Calculated results with some random noise added

According to approximate HSE06 hybrid DFT, F on C's site next to a vacancy of C in 4H-SiC (P63mc) has an E_bind ((F_C-V_C) (q = +3) formed from F_C (q = +1) + V_C (q = +2), positive means attraction) of 0.48 eV.
According to approximate HSE06 hybrid DFT, the (N_O + F_O) complex in tetragonal SnO has an E_bind (neutral pair from neutral constituents, positive means attraction) of 0.82 eV.
At the approximate HSE06 hybrid DFT level, the (Na_i + Ga_Si) complex in α-quartz SiO2 shows an E_bind (neutral pair from neutral constituents, positive means attraction) of 7.06 eV.
According to approximate HSE06 hybrid DFT, Sn on Zn's site next to a vacancy of Zn in wurtzite ZnO (P63mc) has an E_bind (n-type limit, EF = Ec, positive means attraction) of 2.39 eV.
At the approximate HSE06 hybrid DFT level, the (S_O + F_O) complex in monoclinic HfO2 (remark: a level of F_O–S_O may be missing) shows an E_bind ((F_O-S_O) (q = +1) formed from F_O (q = +1) + S_O (q = 0), positive means attraction) of -0.1 eV.
According to approximate HSE06 hybrid DFT, the (Ga_i + Sc_Ga) complex in Ga1 N1 (remark: the host may rearrange around Sc_Ga–Ga_i(-1)) has an E_bind (n-type limit, EF = Ec, positive means attraction) of 0.79 eV.
According to approximate HSE06 hybrid DFT, Al on Ge's site next to interstitial O in diamond-cubic Ge (Fd-3m) has an E_bind (neutral pair from neutral constituents, positive means attraction) of 1.49 eV.
According to approximate HSE06 hybrid DFT, S on Si's site next to interstitial Ni in diamond cubic Si (Fd-3m) has an E_bind ((S_Si-Ni_i) (q = +2) formed from S_Si (q = +2) + Ni_i (q = 0), positive means attraction) of 0.15 eV.
At the approximate HSE06 hybrid DFT level, the (Zn_Al + Ga_Al) complex in α-Al2O3 (#167) shows an E_bind (p-type limit, EF = Ev, positive means attraction) of 0.22 eV.
According to approximate HSE06 hybrid DFT, Cd on In's site next to Mg on In's site in zinc-blende InP (F-43m) has an E_bind ((Cd_In-Mg_In) (q = -1) formed from Cd_In (q = -1) + Mg_In (q = -1) + h⁺, positive means attraction) of 0.11 eV.
According to approximate HSE06 hybrid DFT, the (Mo_W + C_S) complex in 2H-WS2 (#194) has an E_bind ((C_S-Mo_W) (q = 0) formed from C_S (q = 0) + Mo_W (q = 0), positive means attraction) of 0.16 eV.
According to approximate HSE06 hybrid DFT, the (V_N + Y_Al) complex in Al1 N1 has an E_bind (p-type limit, EF = Ev, positive means attraction) of 0.82 eV.